Surrogate-model predictions

[ML-HSE06] monoclinic gallium oxide, C–B defect pair (C_O–B_Ga): binding energy Eb (neutral defects, energy released on pairing) = 0.41 eV
[ML-HSE06] cubic boron nitride (BN) [F-43m], Ti–Ca defect pair (Ti_B–Ca_B): binding energy Eb (neutral defects, energy released on pairing) = 3.91 eV